Estimates for ideal, clean interfaces

## hexagonal V2AlC(0001)/GaSe(0001) (P6_3/mmc) stack
ML-r2SCAN+rVV10 results
remark: this method failed a lab check: work of separation
ideal work of separation: 1.44 J/m^2